Estimates, from a fitted model

For each compound: ML-estimated Debye temperature [K]; ML-estimated shear modulus [gigapascals]; ML-estimated polycrystalline bulk modulus [GPa]; ML-estimated heat of formation [eV atom⁻¹]; ML-estimated room-temperature thermal conductivity [W m⁻¹ K⁻¹]
Ir₀.₉Pd₀.₁ | 378 180 320 0.02 100
Ba₂TaO₃ | 303 56 110 -2.62 2.71
Y₃Ga | 247 29.5 52 -0.43 5.6
Ru4Rh2O | 442 133 280 -0.20 38.9
Nb₀.₄Mo₀.₆B₂ | 779 201 290 -0.53 61
HfCuSn₂Ga₂ | 281 46.7 90 -0.31 20.1
hexagonal YScIn (P6̄2m) | 265 33.4 65 -0.55 6.5
GdTe2 | 203 28.1 60 -1.35 15.2
NiS₀.₃₂Se₁.₆₈ | 303 41.4 80 -0.36 2.55
MgH₁.₃₁F₀.₆₉ | 697 42.3 61 -1.54 9.2
LuAgAs₂ | 239 38.8 90 -0.73 15.7
Ba₅C₄O₁₃ | 290 21.3 52 -2.60 2.24
PrWO | 295 67 150 -1.66 11.9
LuIn₂Pd₂ | 201 31.3 100 -0.75 25.0
LiCdN | 429 62 100 -0.21 9.2
HoGaAu | 257 52 110 -0.82 14.5
CeCu₅Pt | 265 40.7 120 -0.28 24.4
MgPRu (P-62m) | 394 72 130 -0.69 10.8
InFe₃N | 422 94 180 -0.08 7.5
BaBe₃Ga₆Si₆O₂₅ | 536 56 110 -2.87 3.37
GdSbTe | 225 34.4 64 -1.26 8.9
CeIr2Bi2 | 186 41.5 120 -0.50 2.02
CsNi2S2 | 198 17.8 34 -0.76 3.60
Er4Zr3O12 | 490 90 170 -3.90 2.09